Estimates for ideal, clean interfaces

Calculations on W(110) [Pm-3n] on top of cubic Rb2TeCl6(110) with ML-predicted r2SCAN+rVV10 (remark: this method failed a lab check: work of separation) yield an interface separation energy of 2.19 J m⁻².

Calculations on cubic HfB12(111) on top of cubic CdTe(111)B with ML-predicted r2SCAN+rVV10 (remark: this method failed a lab check: work of separation) yield an interface separation energy of 1.12 J m⁻².